Machine-learning estimates, not calculations

ML-r2SCAN gives Mg hopping via vacancies in Si [Fd-3m] (diamond-cubic, on Si's site, paired with a vacancy of Si, charge -2) a hopping barrier for long-range diffusion of 1.88 eV.